Machine-learning estimates, not calculations

crystal, functional, remark, work of interfacial separation [J m⁻²]
FeNi3(111) (Pm-3m) on top of TiB(001) (Pnma), ML-estimated r²SCAN+rVV10, -, 4.4
P6/mmm LaZn5(10-10) on Fm-3m NaCl(100), ML-estimated r²SCAN+rVV10, this method failed a lab check: work of separation, 0.4